A machine-learned model estimated all of the following values to approximate the stated functional; they are not calculations or measurements. Some random noise has been added.

Note on Ni(111) on LaInO3(100) with 1.1e15 atoms/cm² of S trapped beneath the film (remark: this method failed a lab check: a work of adhesion's change between two substrates): relaxed work of separation with estimated r²SCAN+rVV10 is 0.41 J m-2.
If you need the relaxed adhesion energy (work per area to split the interface, minimized over which surface keeps the impurity) for La2O3(0001) covered first with 12.2 atoms of Cl per square nanometre and then with Cr(110) (remark: not checked against measurements), estimated r²SCAN gives 0.5 J m-2.
For the Ag(111)/LaScO3(001) interface with 6.4 atoms of Mn per square nanometre (remark: this method failed a lab check: a work of adhesion's change between two substrates), the estimated r²SCAN+rVV10 work of separation is 1.5 J m-2.
Within estimated r²SCAN+rVV10, the relaxed work of separation for the Ni(001)-on-N-terminated ε-TaN-structured TaN(11-21) interface carrying O at a coverage of 0.18 ML (remark: this method has passed no lab check, and failed one on pairs that react) comes to about 2.51 J m-2.
